Machine-learning estimates, not calculations

| formula | case | method | remark | (0/+) level relative to the valence band maximum [eV] |
|---|---|---|---|---|
| m-O<sub>2</sub>Zr | complex formed by Ti incorporated on the Zr sublattice and Ta incorporated on the Zr sublattice | ML-HSE06 | shallow levels aren't counted | 3.51 |